Pb(001) on α-cristobalite-type SiO2(101) / ML-r2SCAN+rVV10 (remark: this method failed a lab check) / work of separation 0.2 J m⁻²
CoAl(110) on HfSiO4(100) (zircon structure) / ML-r2SCAN+rVV10 (remark: this method failed a lab check) / work of separation 1.0 J m⁻²
Cr(110) on SnO2(101) / ML-r2SCAN+rVV10 (remark: this method failed a lab check) / work of separation 3.7 J m⁻²
Zn(0001) on HfN(110) / ML-r2SCAN+rVV10 (remark: this method failed a lab check) / work of separation 2.5 J m⁻²
Al3Sc(111) on rutile-type GeO2(110) / ML-r2SCAN+rVV10 (remark: this method failed a lab check) / work of separation 1.8 J m⁻²
Na(110) on Ti-ended Ti2SC(0001) (211 MAX structure) / ML-r2SCAN+rVV10 (remark: this method failed a lab check) / work of separation 1.5 J m⁻²
NiAl(110) on ScB2(10−11) / ML-r2SCAN+rVV10 (remark: this method failed a lab check) / work of separation 2.9 J m⁻²
Cu(001) on Ga2O3(01−12) (corundum structure) / ML-r2SCAN+rVV10 (remark: this method failed a lab check) / work of separation 1.5 J m⁻²